Machine-learning estimates for real and hypothetical materials (not calculations):

Task: estimate the ML-r2SCAN result for a (10-17) slab of Ni7CoRh6 intermetallic (R-3, #148).
Answer: work function φ 4.91 eV